Surrogate-model predictions

{"formula": "monoclinic HfO2", "case": "Al on Hf's site next to interstitial N", "xc": "ML-predicted HSE06", "complex binding energy, Al_Hf(-1) + N_i(-3) → Al_Hf–N_i(-4) [eV]": -0.15}
{"formula": "4H-SiC", "case": "first-neighbour pair formed by F on the C sublattice and the Li interstitial", "xc": "ML-HSE06", "remark": "shallow levels aren't counted", "E(+2/+1) − E_VBM [eV]": 2.01}
{"formula": "wurtzite GaN", "case": "complex of beryllium substituting for gallium and a nickel interstitial", "xc": "ML-HSE06", "binding energy (positive if they attract) (between neutral defects) [eV]": 2.77}